Learned estimates of DFT results for materials that may not exist

ML-r²SCAN+rVV10 with HSE06 band edges gives a HfZrO$_{4}$(10$\bar{2}$) [P2$_{1}$] [ferroelectric hafnia (210)]/AlP(110) [F$\bar{4}$3m] stack a valence-band offset (HfZrO$_{4}$ minus AlP) of -2.77 eV.

ML-r²SCAN+rVV10 with HSE06 band edges predicts that a RbDyO$_{2}$(0001) [R$\bar{3}$m]/WSe$_{2}$(0001) [P6$_{3}$/mmc] stack (remark: 4f levels left out) has a valence-band offset (RbDyO$_{2}$ minus WSe$_{2}$) of 0.38 eV.